cubic MgAl2O4(100)/cuprite Cu2O(110) heterostructure | ML-r2SCAN+rVV10 with HSE06 band edges | valence band lineup (film measured from the substrate): -3.30 eV
W48Y19Al15P18 amorphous alloy (at.%) | ML-r²SCAN (remark: a learned potential made the glass) | material density: 10.36 g/cm3
BiCu3SnS4 (bismuth copper tin sulfide) (space group #216) | ML-HSE06 | estimated energy band gap: 0.44 eV
BaAg2SnS4 (barium silver tin sulfide) (space group #121), vacant Sn site (Va_Sn) | ML-HSE06 (remark: further charges may be stable) | (1+/0) level relative to the valence band maximum: 0.13 eV
CsMoSbO6 (space group Fdd2) | ML-r²SCAN | electron band mass: 2.34 m₀
VNaP2Se6 (space group #5), Na-site Tb (Tb_Na), in the growth regime where the defect forms most readily | ML-r2SCAN+rVV10 with HSE06 band edges (remark: further charges may be stable) | ΔH_f (E_F = E_VBM + E_g/2): 1.67 eV
Na(110) on PbWO4(001) (scheelite structure) | ML-r2SCAN+rVV10 (remark: this method failed a lab check) | ideal work of separation: 0.72 J m-2
MgAu2 (space group Cmcm) | ML-r²SCAN (remark: without LO-TO splitting) | highest optical phonon frequency at Γ: 237 cm-1
MgGa2TiAs4 (magnesium gallium titanium arsenide) (space group #82) | ML-r2SCAN+rVV10 | estimated energy band gap: 0.90 eV
a-Te0.54Al0.29Y0.17O1.06N0.48 | ML-r²SCAN (remark: a learned potential made the glass) | ΔE_f: -1.77 eV atom⁻¹
Cs3Cd2GeBr9 (space group P-3m1), (10-11) surface | ML-r2SCAN+rVV10 | ionization energy: 5.76 eV
ScPtAu2 intermetallic (space group #119) | ML-GGA-PBEsol | ρ(300 K): 9.1 μΩ·cm
two-layer YSbI slab | ML-r2SCAN+rVV10 (remark: this method failed a lab check) | W_sep: 0.243 J m-2
Ru (space group P63/mmc), dilute Ge solute | ML-r²SCAN | solution energy relative to the elemental solute: 0.22 eV
rock-salt MgO(100)/orthorhombic LaInO3(100) heterostructure | ML-r2SCAN+rVV10 with HSE06 band edges | valence band lineup (film measured from the substrate): 0.29 eV
C5H5N5O2 (space group #2) | ML-r2SCAN+rVV10 | K_0: 17.1 GPa
a-Ge41As21S38 (at.%) | ML-r2SCAN with HSE06's shift (remark: a learned potential made the glass; this method failed a lab check) | estimated Tauc bandgap E_g: 0.93 eV
VTa(AsO4)2 (space group I-4), neutral O vacancy, O-rich | ML-HSE06 | defect formation energy: 2.80 eV
Mn2Fe3Co4Pt9 intermetallic (space group #123), (001) face | ML-r²SCAN | surface energy per unit area: 2.10 J m-2
In2AsTe(01-12) surface (space group #164), from the bulk band edges | ML-r2SCAN+rVV10 | ionization energy: 4.76 eV
MoNb15ThBa7O48 (space group #143) | ML-HSE06 | estimated energy band gap: 2.36 eV
TiZr2N (titanium zirconium nitride) (space group #129), (112) face | ML-r²SCAN | surface energy per unit area: 1.95 J m-2
AgNa2PS4 (space group #2) | ML-DD-r2SCANH with spin-orbit coupling | estimated energy band gap: 4.06 eV
NiAl(110) bonded to MgF2(110) (rutile type) | ML-r2SCAN+rVV10 (remark: this method failed a lab check) | ideal work of separation: 0.52 J m-2